Rough figures, taken from calculations and perturbed at random

{"compound": "HfO2", "space_group": "Pca21", "system": "1NN complex of one Ta atom in place of a host Hf atom with Sc substituting for Hf", "method": "approximate HSE06", "pair binding energy at total charge -1 [eV]": -0.02}